Crystal; Space group; Functional; Effective mass of a hole (m*h) [mₑ]
Sn3Cu5Co2P3S16; I-4; ML-r²SCAN; 2.12